CsRbSbF6 [P-1, triclinic] by ML-r²SCAN shifted to the HSE06 gap → refractive index in the long-wavelength limit 1.466
Gd12Ni6Te [Im-3] by ML-DFT (r2SCAN) → ε2^inter(2 eV) 16.6